Hg2Au2Ca5Sb (010) in Cmmm by ML-DFT (r2SCAN) => surface energy 0.6 J/m²